Q: What does ML-r2SCAN+rVV10 shifted to the HSE06 gap give for Al2BaSe4 [#66]?
A: The RI at 589 nm (along c) is 2.27.

Task: estimate the ML-r2SCAN+rVV10 shifted to the HSE06 gap result for Ag2NaCs3H6 [#164].
Answer: RI at 589 nm (along c) 1.88

Q: What does ML-r2SCAN shifted to the HSE06 gap give for TbNaSe2 [#166]?
A: The RI at 589 nm (along c) is 2.39.

Q: What does ML-r2SCAN+rVV10 shifted to the HSE06 gap give for PtCuH2I8 [#35]?
A: The RI at 589 nm (along c) is 2.52.

Q: What does ML-r2SCAN+rVV10 shifted to the HSE06 gap give for SnNa6Cl8 [#148]?
A: The RI at 589 nm (along c) is 1.79.

Task: estimate the ML-r2SCAN+rVV10 shifted to the HSE06 gap result for CdNaRbTe2 [#119].
Answer: RI at 589 nm (along c) 2.68

Task: estimate the ML-r2SCAN shifted to the HSE06 gap+SOC result for Si2SeS3 [#187].
Answer: RI at 589 nm (along c) 2.17

Q: What does ML-r2SCAN shifted to the HSE06 gap give for SrCaSn2O6 [Cmcm]?
A: The RI at 589 nm (along c) is 1.94.

Task: estimate the ML-r2SCAN+rVV10 shifted to the HSE06 gap result for WTeS [Cm].
Answer: RI at 589 nm (along c) 3.78

Task: estimate the ML-r2SCAN shifted to the HSE06 gap result for YAl3B4O12 [#155].
Answer: RI at 589 nm (along c) 1.68

Task: estimate the ML-r2SCAN+U+rVV10 shifted to the HSE06 gap result for PdMnRbCl6 [#174].
Answer: RI at 589 nm (along c) 1.98

Q: What does ML-r2SCAN+rVV10 shifted to the HSE06 gap give for W3O2S4 [P3m1]?
A: The RI at 589 nm (along c) is 2.64.

Task: estimate the ML-r2SCAN+U shifted to the HSE06 gap result for VCr2RaO6 [#36].
Answer: RI at 589 nm (along c) 2.15

Q: What does ML-r2SCAN shifted to the HSE06 gap give for CdP2 [P43212]?
A: The RI at 589 nm (along c) is 3.25.

Q: What does ML-r2SCAN shifted to the HSE06 gap give for TiSmO3Cl [#12]?
A: The RI at 589 nm (along c) is 2.05.

Q: What does ML-r2SCAN+U shifted to the HSE06 gap give for Fe2NaKCs4F12 [#166]?
A: The RI at 589 nm (along c) is 1.51.

Q: What does ML-r2SCAN shifted to the HSE06 gap give for PdK2CsF5 [#5]?
A: The RI at 589 nm (along c) is 1.54.

Q: What does ML-r2SCAN shifted to the HSE06 gap+SOC give for Ba3Bi2TeO9 [P-3c1]?
A: The RI at 589 nm (along c) is 2.39.

Q: What does ML-r2SCAN shifted to the HSE06 gap give for Cr2Te3O7F7 [#156]?
A: The RI at 589 nm (along c) is 1.81.

Q: What does ML-r2SCAN shifted to the HSE06 gap give for LaLuO3 [Pnma]?
A: The RI at 589 nm (along c) is 2.02.

Task: estimate the ML-r2SCAN shifted to the HSE06 gap result for MgSiWO6 [#163].
Answer: RI at 589 nm (along c) 2.03

Task: estimate the ML-r2SCAN shifted to the HSE06 gap result for CoMg2RbH8 [#62].
Answer: RI at 589 nm (along c) 1.86

Q: What does ML-r2SCAN shifted to the HSE06 gap give for BiCd2PO6 [R3]?
A: The RI at 589 nm (along c) is 2.08.

Task: estimate the ML-r2SCAN shifted to the HSE06 gap result for KTl2VO4 [Ama2].
Answer: RI at 589 nm (along c) 2.19